Calculated results with some random noise added

1. 2H-tungsten(IV) selenide, Mo–O defect pair (Mo_W–O_Se): approximate HSE06 pair binding energy (energy cost of separating the pair) for Fermi energy at mid-gap -0.34 eV
2. monoclinic gallium sesquioxide, F–S defect pair (F_O–S_O): approximate HSE06 (remark: the host may rearrange around F_O–S_O(+5); F_O–S_O(+5) may not be converged; S_O(+4) may not be converged; the host may rearrange around S_O(+4)) pair binding energy (energy cost of separating the pair) for (F_O-S_O)⁵⁺ formed from F_O⁺ + S_O⁴⁺ -1.13 eV
3. c-boron nitride, Be–O defect pair (Be_B–O_N): approximate HSE06 pair binding energy (energy cost of separating the pair) for Fermi energy at mid-gap 1.4 eV
4. ferroelectric orthorhombic hafnium(IV) oxide, Al–F defect pair (Al_Hf–F_O): approximate HSE06 pair binding energy (energy cost of separating the pair) for Fermi energy at mid-gap 0.31 eV